Surrogate-model predictions

Task: estimate the estimated r2SCAN+rVV10 result for orthorhombic YGe(111) deposited on tetragonal CuAu(101).
Answer: ideal work of separation 2.19 J/m2

Task: estimate the estimated r2SCAN+rVV10 result for Im-3m Nb(111) on Fm-3m CaO(100) (remark: this method failed a lab check: work of separation).
Answer: ideal work of separation 1.34 J/m2

Q: What does estimated r2SCAN+rVV10 give for tetragonal HfO2(100) deposited on cubic CaO(100)?
A: The ideal work of separation is 1.92 J/m2.

Q: What does estimated r2SCAN+rVV10 give for Fm-3m YH2(110) on P4/nmm CaHCl(001) (remark: this method failed a lab check: work of separation)?
A: The ideal work of separation is 0.47 J/m2.